# Machine-learning estimates for known or invented materials (not calculations)

Calculations on the (10-11) Sn6AuAg surface (space group R-3, #148) with ML-RPBE yield an E_ad of O using RPBE of 0.73 eV.
With ML-HSE06+SOC, we obtain for GaAs0.875P0.125/AlAs0.75P0.25 on InP(110) (remark: this method failed a lab check) a conduction band offset of the second layer with respect to the first layer of 0.50 eV.
Calculations on the (001) BVO surface (space group I4_1/a, #88) (from the bulk band edges) with ML-HSE06 yield an ionisation energy of 7.97 eV.
With ML-r2SCAN, we obtain for TiSi2 on top of AlP(001) a specific interfacial energy of 1.18 J/m2.
Calculations on Li3Y7 (space group Fm-3m, #225) with ML-r2SCAN yield a shear modulus μ of 17.4 GPa.
Calculations on the LaY0.25Sc0.75O3/PbTi0.5Sn0.5O3 interface, strained to SrHf0.25Ti0.75O3 (001) with an ML model of a dielectric-dependent hybrid+SOC (remark: this method failed a lab check) yield a valence band offset of the first layer with respect to the second layer of -0.83 eV.
Calculations on Al3Cu2NiIn2Sc (space group Amm2, #38) with ML-r2SCAN yield a shear modulus μ of 60 GPa.
With ML-r2SCAN, we obtain for GaAlSc (space group Pnma, #62) a bulk elastic modulus of 91 GPa.
Calculations on the CaZrO3/SrTi0.75Zr0.25O3 interface, strained to SrTiO3 (001) with an ML model of a dielectric-dependent hybrid+SOC (remark: this method failed a lab check) yield a valence band offset of the first layer with respect to the second layer of -0.40 eV.
Calculations on amorphous Ti48Mo27Zr25 (at.%) with ML-r2SCAN (remark: a learned potential made the glass) yield a dens. of 6.53 g/cm³.
Calculations on ordered Al0.2Sc0.8N (space group P-1, #2) with ML-r2SCAN yield an estimated E_g of 0.71 eV.
Calculations on K2Li3FeO4 (space group P21/c) with ML-HSE06 yield a high-frequency dielectric constant of 2.99.